Output of a DFT surrogate for real and hypothetical materials:

ML-r2SCAN+rVV10 run on C36B24N22Si18 glass (2.620 g/cm3) (remark: a learned potential made the glass) finished: modulus of elasticity in tension = 259 GPa
ML-r2SCAN+rVV10 run on Sb18P7S66Se9 glass (remark: a learned potential made the glass) finished: modulus of elasticity in tension = 15.4 GPa